{"compound": "film of cubic PtSn2(110) on cubic cadmium sulfide (100)", "method": "ML-r²SCAN+rVV10", "remark": "this method failed a lab check", "interfacial work of separation [J m⁻²]": 0.8}
{"compound": "Fm-3m Ag(100) on Pnnm RuAs2(101)", "method": "ML-r²SCAN+rVV10", "remark": "this method failed a lab check", "interfacial work of separation [J m⁻²]": 2.0}
{"compound": "film of cubic scandium antimonide (100) on SrSnS3(110) (Pm-3m)", "method": "ML-r²SCAN+rVV10", "remark": "this method failed a lab check", "interfacial work of separation [J m⁻²]": 0.9}
{"compound": "I4/mcm Ta2Ni(211) on Pm-3m BaSnO3(100)", "method": "ML-r²SCAN+rVV10", "remark": "this method failed a lab check", "interfacial work of separation [J m⁻²]": 3.6}
{"compound": "film of cubic copper(I) iodide (110) on cubic indium antimonide (110)", "method": "ML-r²SCAN+rVV10", "remark": "this method failed a lab check", "interfacial work of separation [J m⁻²]": 0.6}
{"compound": "film of body-centered cubic molybdenum(100) on cubic calcium sulfide (100)", "method": "ML-r²SCAN+rVV10", "remark": "this method failed a lab check", "interfacial work of separation [J m⁻²]": 1.4}
{"compound": "Pbcn Mo2C(101) on P63mc ZnO(11-20), fit 2", "method": "ML-r²SCAN+rVV10", "remark": "this method failed a lab check", "interfacial work of separation [J m⁻²]": 2.5}
{"compound": "film of hexagonal lead iodide (0001) on monoclinic zirconia(110)", "method": "ML-r²SCAN+rVV10", "remark": "this method failed a lab check", "interfacial work of separation [J m⁻²]": 0.3}
{"compound": "film of monoclinic zirconium tritelluride (001) on orthorhombic lanthanum borate (101)", "method": "ML-r²SCAN+rVV10", "remark": "this method failed a lab check", "interfacial work of separation [J m⁻²]": 0.4}
{"compound": "film of hexagonal YGa2(0001) on tetragonal Sr3Ti2O7(001)", "method": "ML-r²SCAN+rVV10", "remark": "this method failed a lab check", "interfacial work of separation [J m⁻²]": 1.6}
{"compound": "film of inverse perovskite Ti3AlN(111) on rhombohedral alumina(0001)", "method": "ML-r²SCAN+rVV10", "remark": "this method failed a lab check", "interfacial work of separation [J m⁻²]": 2.0}
{"compound": "film of cubic TiW(100) [bcc (100)] on trirutile zinc antimonate (101)", "method": "ML-r²SCAN+rVV10", "remark": "this method failed a lab check", "interfacial work of separation [J m⁻²]": 4.9}
{"compound": "film of orthorhombic FeAl6(001) on cubic rubidium chloride (100)", "method": "ML-r²SCAN+rVV10", "remark": "this method failed a lab check", "interfacial work of separation [J m⁻²]": 0.4}
{"compound": "film of cubic rubidium chloride (110) on tetragonal PZT 50/50 (110) [perovskite (100)]", "method": "ML-r²SCAN+rVV10", "remark": "this method failed a lab check", "interfacial work of separation [J m⁻²]": 0.6}
{"compound": "film of hexagonal niobium disilicide (0001) on orthorhombic antimony selenide (100)", "method": "ML-r²SCAN+rVV10", "remark": "this method failed a lab check", "interfacial work of separation [J m⁻²]": 1.2}
{"compound": "film of tetragonal Ir3Si(001) on orthorhombic Zr3AlN(001)", "method": "ML-r²SCAN+rVV10", "remark": "this method failed a lab check", "interfacial work of separation [J m⁻²]": 5.4}